None of the values below was calculated or measured; each is a machine-learned estimate of what the named method would yield. Some random noise has been added.

The estimated HSE06 hybrid DFT data give the E_bind for neutral pair from neutral constituents (energy released on pairing) for the bismuth–ruthenium complex (Bi_As–Ru_i) in gallium arsenide (GaAs) as about 0.2 eV.
As for the Sr (001)/TiC (001) interface with N at a coverage of 1.33 ML (remark: this method has passed no lab check, and failed one on pairs that react), the interfacial work of separation with estimated r²SCAN+rVV10 comes out at about 1.35 J m⁻².
System: an interface between TiPdGe and SiGe (001) containing Ga substituting for Si (remark: an idealized interface); functional: estimated r2SCAN meta-GGA; dopant segregation energy (positive if the dopant prefers the semiconductor interior to every interface site): -0.17 eV.
Modelling the Ir (111)-on-MoB2 (01-12) interface carrying F at a dose of 1.3e15 cm^-2 (remark: this method has passed no lab check, and failed one on pairs that react) with estimated r²SCAN+rVV10, one finds that the relaxed separation work is about 0.6 J m⁻².
The estimated HSE06 hybrid DFT data give the E_bind (neutral defects, positive = bound) for the complex formed by a Te monovacancy and a Co-for-Cd substitution in cubic CdTe as 0.8 eV.
What does estimated HSE06 hybrid DFT give for the trapping energy (energy released when the neutral cluster binds one more neutral interstitial) of the vacancy-centred AlV cluster in diamond cubic Si (Fd-3m) after capturing Ag at an interstitial site? about 4.3 eV.
For a system consisting of a defect pair of a F atom occupying a Si lattice site and a Li atom occupying a Si lattice site in zinc-blende SiGe (ordered alloy), the estimated HSE06 hybrid DFT binding energy E_b for neutral defects (energy released on pairing) is 1.7 eV.
Density functional theory with estimated HSE06 hybrid DFT puts the binding energy (isolated defects minus complex) for neutral pair from neutral constituents for a vacancy of O next to La on Sr's site in tetragonal SrTiO3 (I4/mcm) at 0.1 eV.
With the estimated HSE06 hybrid DFT functional, the interstitial trapping energy (energy before capture minus energy after, neutral charge states throughout) for interstitial B held at a vacancy whose nearest neighbours include two In in diamond-cubic Ge (Fd-3m) works out to 4.69 eV.
If estimated r²SCAN+rVV10 is used for Tl (0001) on Mo2C (110) with Cr impurities at 1.4e15 cm⁻² between them (remark: this method has passed no lab check, and failed one on pairs that react), the resulting relaxed work of separation (cost per unit area of detaching the film, with the impurity on the more favourable face) is 2.37 J m⁻².
System: interstitial Ta next to interstitial Cu (Ta_i–Cu_i) in zircon-type hafnium silicate; functional: estimated HSE06 hybrid DFT; binding energy of the complex (isolated defects minus complex) for neutral defects: -0.2 eV.
Method: estimated r2SCAN meta-GGA; property: best-site segregation energy (interface minus semiconductor interior); structure: an interface between amorphous Zr0.6Tm0.4O1.54N0.17 and Si (001) containing an interstitial Hf atom (remark: an idealized interface; a learned potential made the glass); value: about -8.5 eV.
As for a complex of Pt in an interstitial position and Cr in an interstitial position (Pt_{i}–Cr_{i}) in anatase titanium dioxide (No. 141), the binding energy for neutral defects (isolated defects minus complex) with estimated HSE06 hybrid DFT comes out at 0.82 eV.
Modelling a nearest-neighbor Zr_i–Hf_Si pair in silicon (Si) with estimated HSE06 hybrid DFT, one finds that the binding energy Eb (neutral pair from neutral constituents, isolated defects minus complex) is 1.10 eV.
The estimated HSE06 hybrid DFT binding energy (neutral pair relative to its separate neutral parts, positive if bound) for one Co atom in place of a host Mo atom and one Mn atom adsorbed on the sheet on neighbouring sites in monolayer MoSe2 is 3.0 eV.
What does estimated HSE06 hybrid DFT give for the association energy for neutral defects (positive if bound) of a fluorine–hydrogen defect pair (F_i–H_i) in zinc blende SiGe (compositionally ordered alloy)? 1.8 eV.
For the Be_Si substitutional defect at the plane of contact between TaC and Si (110) (remark: an idealized interface), the best-site segregation energy at the estimated r2SCAN meta-GGA level of theory is -1.5 eV.
